Task: estimate the ML-r2SCAN result for a (1 0 0)-oriented surface of ordered In₀.₅Ga₀.₅S (I4/mcm).
Answer: specific surface energy 0.2 J/m²

Q: What does ML-r2SCAN give for a (1 0 1)-oriented surface of PdPt₃S₄ (P4₂/m)?
A: The specific surface energy is 1.1 J/m².

Task: estimate the ML-r2SCAN result for a (0 0 1)-oriented surface of Ni₂C (Pnma).
Answer: specific surface energy 2.0 J/m²

Q: What does ML-r2SCAN give for a (0 1 0)-oriented surface of La₄ZnGe₁₈Os₆Au (Cm)?
A: The specific surface energy is 1.2 J/m².

Task: estimate the ML-PBEsol result for a (0001)-oriented surface of Mn₃CoSi₄ (P3).
Answer: specific surface energy 2.6 J/m²

Q: What does ML-r2SCAN give for a (0 0 1)-oriented surface of C₁₁H₁₀N₂ (P-1)?
A: The specific surface energy is 0.0 J/m².

Q: What does ML-r2SCAN give for a (1 0 -1)-oriented surface of MgPdP (P2₁/m)?
A: The specific surface energy is 0.8 J/m².

Q: What does ML-r2SCAN give for a (0001)-oriented surface of Zr₄SbGeO₂ (P-6m2)?
A: The specific surface energy is 1.0 J/m².